Values estimated by a neural network for real and hypothetical materials (not calculations):

YZn2NaSe4 (#20)
functional: ML-hybrid DFT (HSE06)
predicted band gap in the presence of spin-orbit coupling: 2.44 eV

InSnBi2PPd12 (#57)
functional: ML-DFT (r2SCAN)
predicted band gap in the presence of spin-orbit coupling: 0.00 eV

Bi3Tl3Mn3TiCl21 (#1)
functional: ML-hybrid DFT (HSE06)
predicted band gap in the presence of spin-orbit coupling: 2.68 eV

La4SiTe2S (#10)
functional: ML-r2SCAN+rVV10
predicted band gap in the presence of spin-orbit coupling: 0.00 eV

SiH2At2 (C2/m)
functional: ML-r2SCAN+rVV10
predicted band gap in the presence of spin-orbit coupling: 1.42 eV

Mo4InAg3 (Imm2)
functional: ML-hybrid DFT (HSE06)
predicted band gap in the presence of spin-orbit coupling: 0.00 eV

Mn2Tl2Ni2AgAsO12 (P-1)
functional: ML-hybrid DFT (HSE06)
predicted band gap in the presence of spin-orbit coupling: 1.30 eV

MoFr2O4 (#2)
functional: ML-r2SCAN+U
predicted band gap in the presence of spin-orbit coupling: 4.59 eV

P2N7H12Br (#2)
functional: ML-hybrid DFT (HSE06)
predicted band gap in the presence of spin-orbit coupling: 5.97 eV

Ru9Ga4Tl2Al3 (#8)
functional: ML-DFT (r2SCAN)
predicted band gap in the presence of spin-orbit coupling: 0.00 eV

Bi4Ti3Ba (#69)
functional: ML-r2SCAN+rVV10
predicted band gap in the presence of spin-orbit coupling: 0.00 eV

TiSc2N2 (#164)
functional: ML-DFT (r2SCAN)
predicted band gap in the presence of spin-orbit coupling: 0.01 eV